Within ML-DFT (r2SCAN), Ba₄InNb₃O₁₂ (space group Im3̄m) (remark: without LO-TO splitting) is found to have a top zone-centre optical mode of 749 cm^-1.

Au₂SiS₃ (space group P1̄) was studied in ML-DFT (r2SCAN) (remark: without LO-TO splitting), where its top zone-centre optical mode equals 580 cm^-1.

Within ML-r²SCAN+rVV10, InSbO₃ (space group R3̄) (remark: without LO-TO splitting) is found to have a top zone-centre optical mode of 696 cm^-1.

Within ML-r²SCAN+rVV10, BaScMnTe₃ (space group Cmcm) (remark: without LO-TO splitting) is found to have a top zone-centre optical mode of 230 cm^-1.

Within ML-r²SCAN+U, Bi2CoMnO6 (space group C2/c) (remark: without LO-TO splitting) is found to have a top zone-centre optical mode of 634 cm^-1.

K₁₀Cr₃H₂CN₈ (space group C222₁) was studied in ML-DFT (r2SCAN) (remark: without LO-TO splitting), where its top zone-centre optical mode equals 2191 cm^-1.

HoEr₃Mo₄O₁₄ (space group Fdd2) was studied in ML-PBEsol+U (remark: without LO-TO splitting), where its top zone-centre optical mode equals 756 cm^-1.

Within ML-DFT (r2SCAN), Bi(SeO₃)Br (space group P2₁2₁2₁) (remark: without LO-TO splitting) is found to have a top zone-centre optical mode of 793 cm^-1.

SrMgMnSe3 (space group Cmce) was studied in ML-r²SCAN+rVV10 (remark: without LO-TO splitting), where its top zone-centre optical mode equals 292 cm^-1.

Within ML-DFT (r2SCAN), borane (space group Amm2) (remark: without LO-TO splitting) is found to have a top zone-centre optical mode of 2825 cm^-1.

Within ML-DFT (r2SCAN), AlMn₂(OH)₇ (space group C2/c) (remark: without LO-TO splitting) is found to have a top zone-centre optical mode of 3738 cm^-1.

Mn₂HfSe₄ (space group C2/m) was studied in ML-r²SCAN+rVV10 (remark: without LO-TO splitting), where its top zone-centre optical mode equals 239 cm^-1.

Within ML-DFT (r2SCAN), HgCd₂Te₃ (space group Cc) (remark: without LO-TO splitting) is found to have a top zone-centre optical mode of 151 cm^-1.

GaIrS₃ (space group C2/m) was studied in ML-DFT (r2SCAN) (remark: without LO-TO splitting), where its top zone-centre optical mode equals 417 cm^-1.

Within ML-DFT (r2SCAN), Sr₂HfSe₃F₂ (space group Pnma) (remark: without LO-TO splitting) is found to have a top zone-centre optical mode of 390 cm^-1.

SrCaAgIn (space group F4̄3m) was studied in ML-DFT (r2SCAN) (remark: without LO-TO splitting), where its top zone-centre optical mode equals 143 cm^-1.